crystal & method & remark & static dielectric constant \\
\hline
a-Ta$_{43}$N$_{57}$ (at.%, mass density 2.971 g cm⁻³) & ML-r2SCAN meta-GGA & a learned potential made the glass & 17.4 \\
a-SiO$_{2}$–TiO$_{2}$–HfO$_{2}$–B$_{2}$O$_{3}$ (49.7 mol% SiO$_{2}$, 23.8 mol% TiO$_{2}$, 22.8 mol% HfO$_{2}$, 3.6 mol% B$_{2}$O$_{3}$) & ML-r2SCAN meta-GGA & a learned potential made the glass & 8.6 \\
a-Si$_{0.49}$B$_{0.43}$Al$_{0.08}$O$_{1.33}$N$_{0.27}$ & ML-r2SCAN meta-GGA & a learned potential made the glass & 4.29 \\
a-La$_{2}$O$_{3}$–GeO$_{2}$–SiO$_{2}$–TiO$_{2}$ (28.2 mol% La$_{2}$O$_{3}$, 29.5 mol% GeO$_{2}$, 23.1 mol% SiO$_{2}$, 19.2 mol% TiO$_{2}$) & ML-r2SCAN meta-GGA & a learned potential made the glass & 16.2 \\